Approximate values from a learned model for known or invented materials (not simulated directly):

ML-DFT-r2SCAN gives HfAg2SiO5 (I4/mmm, No. 139) (remark: without LO-TO splitting) a top zone-centre optical mode of 967 cm-1.

ML-r²SCAN+U gives NbZnSiO5 (P-1, No. 2) (remark: without LO-TO splitting) a top zone-centre optical mode of 1022 cm-1.